Surrogate-model predictions

{"formula": "silicon", "case": "Ni at a site normally held by Si with one Li atom in an interstitial position as its nearest neighbour", "xc": "estimated HSE06", "remark": "shallow levels aren't counted", "energy of the +1/0 transition above the valence band top [eV]": 0.43}